Estimates from a network trained on simulations for materials that may not exist

We ran ML-r2SCAN with HSE06's shift on a-BaLaSiO$_x$ (Ba:La:Si = 46:38:16) (remark: a learned potential made the glass; this method failed a lab check) and found that its predicted E$_{Tauc}$ is 4.68 eV.